ML estimates for known or invented materials (not first-principles results).

Task: estimate the ML-r²SCAN+rVV10 result for Ba3SbN (P63/mmc).
Answer: energy spacing of the two uppermost valence bands 0.25 eV